| Crystal | Symmetry | Case | Method | Remark | Result |
|---|---|---|---|---|---|
| CuP10 | P-1 | Ge on P's site | ML-HSE06 | further charges may be stable | (0/+1) CTL below the CBM 1.64 eV |
| LaAg2Bi3Sb2Au4 | C2 | - | ML-r²SCAN | - | D(E_F) 0.200 per eV per atom |
| Ba₂Lu(CO₃)₃F | P2₁/m, no. 11 | (001)-oriented surface | ML-r²SCAN | - | estimated E_g(surface) 4.73 eV |
| Y4Bi3 | I-43d | - | ML-r2SCAN+rVV10 | - | imaginary relative permittivity (2nk) at 633 nm 10.7 |
| Mn₂Re₃Pt₁₅ | P6̄m2, no. 187 | - | ML-r²SCAN | - | Poisson's ratio ν 0.348 |
| K2CuSnSe3S | Cm | - | ML-r2SCAN+rVV10 | - | elastic stiffness constant C33 46 GPa |
| H₃PO₄ | P2₁/c, no. 14 | neutral hydrogen monovacancy (VH), H-rich regime | ML-r²SCAN | - | formation energy before geometry optimization 3.58 eV |
| LaYNi₂In₂ | P3̄m1, no. 164 | - | ML-r²SCAN | - | imaginary part of the interband dielectric function at 0.5 eV 75 |
| LaMgRh₂Ga₂ | P3̄m1, no. 164 | - | ML-r²SCAN | - | maximum plasma frequency 4.49 eV |
| NiCoAg₄ | P2/m, no. 10 | - | ML-r2SCAN+rVV10 | - | lowest plasmon energy 8.8 eV |
| Sc4SnP | P4/mmm | - | ML-r²SCAN | - | solar absorptivity of the opaque material 53.7 % |
| La₃TiO₆ | P2₁/m, no. 11 | - | ML-r2SCAN+U | - | elastic stiffness constant C33 181 GPa |